# Learned estimates of DFT results

Calculations on monoclinic Li2TiSe3 (P2_1/c) with ML-r2SCAN meta-GGA yield a clamped-ion permittivity ε∞ computed with the r2SCAN functional of 12.2. With ML-r2SCAN+rVV10, we obtain for melt-quenched amorphous Bi2O3-Ta2O5 (37 mol% Ta2O5, balance Bi2O3) (remark: a learned potential made the glass) a modulus of elasticity in tension of 60 GPa.